Predictions of a model fitted to DFT for materials that may not exist (not simulated directly).

ML-HSE06 gives a Co-for-Pb substitution in Pb3GeO5 (P21) (remark: further charges may be stable) a transition level above valence band (+1/0) of 0.9 eV. ML-r2SCAN with HSE06 band edges gives a N-for-O substitution in ZrO2 (P3121) (defect formation energy minimized over growth conditions) (remark: further charges may be stable) a formation energy with Fermi level in mid gap of 2.1 eV. ML-HSE06 gives C4H5DyN2O7S (C2/c) (remark: 4f levels left out) a predicted band gap of 4.9 eV. ML-r2SCAN gives the (310) surface of Y17Cd12 (I-43m) a work function of 3.3 eV. ML-r2SCAN gives the (010) surface of TiCu3Au (Cmcm) a surface energy of 1.6 J/m². ML-r2SCAN+rVV10 with HSE06 band edges gives body-centered cubic Mo(110) deposited on ε-ZnO2H2(001) (remark: this method failed a lab check) an electron barrier of 1.2 eV. ML-r2SCAN gives Y30Ni2Bi10Pt3 (F-43m) a plasma frequency of 1.1 eV. ML-r2SCAN predicts that CaLaPCu (Amm2) has a formation energy of -0.9 eV per atom. ML-r2SCAN+rVV10 predicts that C19H17N (P21) has a bulk modulus of 11 GPa. ML-r2SCAN+rVV10 with HSE06 band edges predicts that Y on Cd's site in HgCd2S3 (Cc) (in the growth that favours it most) (remark: further charges may be stable) has a formation energy with Fermi level in mid gap of 0.5 eV. ML-r2SCAN gives a neutral Sc vacancy in Cs3ScBi2 (Ibam) (Sc-rich) a formation energy of 2.8 eV. ML-r2SCAN+rVV10 with HSE06 band edges gives hexagonal YCu5(0001) deposited on trigonal AgScSe2(10-10) (remark: this method failed a lab check) an electron barrier of 0.5 eV.